Machine-learning estimates, not calculations

compound, space group, system, functional, remark, result
zinc-blende cadmium(II) telluride, -, "diffusion of interstitial W, charge state +1", estimated HSE06 hybrid DFT, -, migration barrier 0.89 eV
elemental silicon-I, -, C–Si defect pair (C_Si–Si_i), ML-HSE06 hybrid DFT, shallow levels aren't counted, trap level Et − Ev (+2/0) 0.34 eV
HfZrO4, Pc, "Be on Zr's site next to P on Zr's site, an ordered alloy", ML-HSE06 hybrid DFT, -, association energy (isolated defects minus complex) for (Be_Zr–P_Zr)^{•••} formed from Be_Zr^{•} + P_Zr^{••} 0.78 eV
rhombohedral perovskite lanthanum aluminium oxide, -, C–Cl defect pair (C_Al–Cl_O), ML-estimated HSE06 hybrid DFT, -, association energy (isolated defects minus complex) for EF = Ev + Eg/2 0.88 eV
wurtzite gallium mononitride, P63mc, Si–C defect pair (Si_Ga–C_i), ML-HSE06 hybrid DFT, -, association energy (isolated defects minus complex) for neutral defects 1.28 eV
diamond-cubic Ge, Fd-3m, Ag on Ge's site next to S on Ge's site, estimated HSE06 hybrid DFT, shallow levels aren't counted, trap level Et − Ev (0/-1) 0.59 eV
α-quartz SiO2, P3221, P on Si's site next to interstitial Na, ML-HSE06 hybrid DFT, -, association energy (isolated defects minus complex) for (P_Si–Na_i)^{×} formed from P_Si′ + Na_i^{•} 1.98 eV
anatase TiO2, I41/amd, As on O's site next to Y on Ti's site, surrogate HSE06 hybrid DFT, shallow levels aren't counted, trap depth Ec − Et (+2/+1) 1.17 eV
α-quartz germanium(IV) oxide, P3121, Fe–Cl defect pair (Fe_Ge–Cl_i), estimated HSE06 hybrid DFT, -, association energy (isolated defects minus complex) for neutral defects 2.14 eV
beta-gallium sesquioxide, -, F–Sb defect pair (F_O–Sb_Ga), ML-predicted HSE06 hybrid DFT, shallow levels aren't counted, trap level Et − Ev (+3/+1) 2.64 eV
monoclinic zirconium(IV) oxide, -, "diffusion of interstitial Si, charge state +2", ML-estimated r2SCAN meta-GGA, -, migration barrier 2.45 eV
zinc-blende carborundum, -, B–K defect pair (B_Si–K_i), ML-HSE06 hybrid DFT, -, association energy (isolated defects minus complex) for (B_Si–K_i)^{•} formed from B_Si^{×} + K_i^{•} 0.63 eV
zinc-blende indium monophosphide, -, F–Hf defect pair (F_P–Hf_In), estimated HSE06 hybrid DFT, -, association energy (isolated defects minus complex) for (F_P–Hf_In)^{•••} formed from F_P^{••} + Hf_In^{•} -0.47 eV
MgO, Fm-3m, Y on Mg's site next to interstitial C, ML-HSE06 hybrid DFT, shallow levels aren't counted, trap level Et − Ev (+1/0) 4.03 eV
fluorite-type nickel disilicide, -, diffusion of the Se_Si-V_Si complex, ML-estimated r2SCAN meta-GGA, -, migration barrier 1.6 eV
2H-tungsten(IV) selenide, -, Ti–Na defect pair (Ti_W–Na_i), surrogate HSE06 hybrid DFT, shallow levels aren't counted, trap level Et − Ev (0/-1) 0.3 eV